Surrogate-model predictions for real and hypothetical materials (not simulated directly)

K<sub>2</sub>SrPbO<sub>4</sub> [P2/m], (10-1) surface plane, from the bulk band edges; ML-HSE06; electron affinity 2.36 eV
Sc2(SeO4)3 [R-3], (0001) surface, from the bulk band edges; ML-r2SCAN; electron affinity 4.16 eV
Ni(BF<sub>4</sub>)F [C2/c], (001) surface plane, from the bulk band edges; ML-r2SCAN+U; electron affinity 4.71 eV
TeF<sub>5</sub> [I4/m], (100) surface plane, from the bulk band edges; ML-HSE06; electron affinity 6.65 eV
NdBrO [P4/nmm], (001) surface, from the bulk band edges; ML-HSE06 (remark: 4f levels left out); electron affinity 2.32 eV
Ca2InSbN4 [Pmn21], (010) surface, from the bulk band edges; ML-HSE06; electron affinity 2.20 eV
BaSr<sub>2</sub>As<sub>2</sub> [P-3m1], (01-11) surface plane, from the bulk band edges; ML-r2SCAN; electron affinity 1.57 eV
Mg<sub>4</sub>B<sub>2</sub>H<sub>13</sub>I<sub>6</sub>N<sub>9</sub> [P1], (1-10) surface plane, from the bulk band edges; ML-r2SCAN; electron affinity 2.02 eV
AgBeScF<sub>6</sub> [P-31c], (10-12) surface plane, from the bulk band edges; ML-r2SCAN; electron affinity 3.39 eV
KAg<sub>3</sub>S<sub>2</sub> [R-3c], (0001) surface plane, from the bulk band edges; ML-r2SCAN+rVV10; electron affinity 2.22 eV
Ba4P2O [I4/mmm], (001) surface, from the bulk band edges; ML-r2SCAN+rVV10; electron affinity 2.12 eV
In2O3 [C2/m], (001) surface, from the bulk band edges; ML-HSE06; electron affinity 5.63 eV
CdTi<sub>3</sub>O<sub>7</sub> [P2<sub>1</sub>/m], (100) surface plane, from the bulk band edges; ML-HSE06; electron affinity 3.22 eV
La6In3ICl2O12 [I4mm], (213) surface, from the bulk band edges; ML-r2SCAN+rVV10; electron affinity 2.42 eV
Ba<sub>2</sub>Cd(BO<sub>3</sub>)<sub>2</sub> [C2], (11-1) surface plane, from the bulk band edges; ML-HSE06; electron affinity 0.97 eV
Ca<sub>2</sub>Sc<sub>3</sub>Bi<sub>2</sub>O<sub>11</sub> [P2<sub>1</sub>], (001) surface plane, from the bulk band edges; ML-r2SCAN; electron affinity 4.61 eV
BaYAgSe3 [Cmcm], (010) surface, from the bulk band edges; ML-r2SCAN+rVV10; electron affinity 1.23 eV
Al<sub>2</sub>SnTe [C2], (001) surface plane, from the bulk band edges; ML-HSE06; electron affinity 3.63 eV
calcium magnesium silicide [Pnma], (001) surface plane, from the bulk band edges; ML-r2SCAN; electron affinity 2.29 eV
BaAlGaSb2 [Pnma], (100) surface, from the bulk band edges; ML-r2SCAN+rVV10; electron affinity 3.60 eV
HfMnO<sub>4</sub> [P-1], (010) surface plane, from the bulk band edges; ML-r2SCAN; electron affinity 5.48 eV
alpha-PbO2-type magnesium fluoride, (010) surface plane, from the bulk band edges; ML-r2SCAN; electron affinity 1.14 eV
Li<sub>2</sub>MnHf<sub>2</sub>Se<sub>6</sub> [C2/m], (110) surface plane, from the bulk band edges; ML-r2SCAN; electron affinity 4.16 eV
MgHg<sub>2</sub>ZnS<sub>4</sub> [I-42m], (102) surface plane, from the bulk band edges; ML-r2SCAN+rVV10; electron affinity 4.96 eV